Machine-learning estimates, not calculations

| Formula | Functional | Work of separation [J/m²] |
|---|---|---|
| Ir<sub>3</sub>Si(001) on a lithium(100) substrate | ML-predicted r²SCAN+rVV10 | 3.4 |
| Ba<sub>2</sub>PCl(0001) on a Ba<sub>2</sub>ZnN<sub>2</sub>(101) substrate | ML-predicted r²SCAN+rVV10 | 0.2 |